Estimates for ideal, clean interfaces

orthorhombic HfGeTe4 (010) on a cubic SrCl2 (110) substrate; estimated r²SCAN+rVV10; work of separation (WoS) 0.16 J m⁻²